# Learned estimates of DFT results for real and hypothetical materials

We ran ML-r²SCAN on a-W₀.₄Ni₀.₃₉B₀.₁₂P₀.₀₉ (remark: a learned potential made the glass) and found that its energy of formation ΔE_f is 0.02 eV/atom.